Machine-learning estimates, not calculations

4H-SiC, Ga_Si-W_Si complex by estimated HSE06 (remark: shallow levels aren't counted) -> ε(0/-1) − E_V 2.44 eV